formula & method & remark & effective work function [eV] \\
\hline
largely disordered CuTi on amorphous HfO2 & ML-r2SCAN meta-GGA & a learned potential made the glass; this method failed a lab check & 3.71 \\
amorphous Al$_{2}$O$_{3}$ with a largely disordered Au$_{3}$Lu overlayer, with 2 interfacial O atoms per nm² & ML-r2SCAN meta-GGA & a learned potential made the glass; this method failed a lab check & 4.53 \\
amorphous Al$_{2}$O$_{3}$ with a MnRu overlayer, with 4.5 interfacial O atoms per nm² & ML-r2SCAN meta-GGA & a learned potential made the glass; this method failed a lab check & 5.11 \\
amorphous HfSiO$_{4}$ with a crystalline NbAlN$_{2}$ overlayer, with 4.5 interfacial O atoms per nm² & ML-r2SCAN meta-GGA & a learned potential made the glass; this method failed a lab check & 4.62 \\
amorphous HfO$_{2}$ with a HfMg overlayer, with 4.5 interfacial O atoms per nm² & ML-r2SCAN meta-GGA & a learned potential made the glass; this method failed a lab check & 3.40 \\
amorphous ZrO$_{2}$ with a crystalline Si$_{3}$SrC$_{4}$ overlayer & ML-r2SCAN meta-GGA & a learned potential made the glass; this method failed a lab check & 3.65 \\
amorphous ZrO$_{2}$ with an In$_{3}$Mg overlayer & ML-r2SCAN meta-GGA & a learned potential made the glass; this method failed a lab check & 3.68 \\
amorphous HfSiO$_{4}$ with a crystalline OsTc overlayer & ML-r2SCAN meta-GGA & a learned potential made the glass; this method failed a lab check & 4.72 \\
amorphous Al$_{2}$O$_{3}$ with a CdTa overlayer & ML-r2SCAN meta-GGA & a learned potential made the glass; this method failed a lab check & 3.84 \\
amorphous SiO$_{2}$ with a Lu$_{3}$Y overlayer & ML-r2SCAN meta-GGA & a learned potential made the glass; this method failed a lab check & 3.28 \\
amorphous ZrO$_{2}$ with an Ir$_{3}$W overlayer, with 2 interfacial O atoms per nm² & ML-r2SCAN meta-GGA & a learned potential made the glass; this method failed a lab check & 4.73 \\
amorphous Al$_{2}$O$_{3}$ with a La$_{3}$Y overlayer & ML-r2SCAN meta-GGA & a learned potential made the glass; this method failed a lab check & 3.43 \\
amorphous ZrO$_{2}$ with a BiSc overlayer & ML-r2SCAN meta-GGA & a learned potential made the glass; this method failed a lab check & 3.56 \\
amorphous Al$_{2}$O$_{3}$ with a Bi$_{3}$Cu overlayer & ML-r2SCAN meta-GGA & a learned potential made the glass; this method failed a lab check & 4.36 \\
HfLa on amorphous ZrO2 & ML-r2SCAN meta-GGA & a learned potential made the glass; this method failed a lab check & 3.58 \\
amorphous ZrO$_{2}$ with a crystalline Ag$_{3}$AlC$_{4}$ overlayer & ML-r2SCAN meta-GGA & a learned potential made the glass; this method failed a lab check & 3.92 \\
amorphous SiO$_{2}$ with an Y$_{3}$Pt overlayer & ML-r2SCAN meta-GGA & a learned potential made the glass; this method failed a lab check & 3.18 \\
amorphous ZrO$_{2}$ with a Ba$_{3}$Au overlayer & ML-r2SCAN meta-GGA & a learned potential made the glass; this method failed a lab check & 3.54 \\
amorphous HfO$_{2}$ with a largely disordered Ni$_{3}$Zr overlayer, with 4.5 interfacial O atoms per nm² & ML-r2SCAN meta-GGA & a learned potential made the glass; this method failed a lab check & 4.12 \\
amorphous HfO$_{2}$ with an Os$_{3}$La overlayer & ML-r2SCAN meta-GGA & a learned potential made the glass; this method failed a lab check & 3.48 \\
amorphous HfSiO$_{4}$ with a largely disordered In$_{3}$Ta overlayer & ML-r2SCAN meta-GGA & a learned potential made the glass; this method failed a lab check & 4.28 \\
largely disordered CaMo on amorphous HfO2 & ML-r2SCAN meta-GGA & a learned potential made the glass; this method failed a lab check & 3.33 \\
amorphous SiO$_{2}$ with a Lu$_{3}$Ba overlayer & ML-r2SCAN meta-GGA & a learned potential made the glass; this method failed a lab check & 2.88 \\
amorphous Al$_{2}$O$_{3}$ with a Pd$_{3}$Ni overlayer & ML-r2SCAN meta-GGA & a learned potential made the glass; this method failed a lab check & 4.95 \\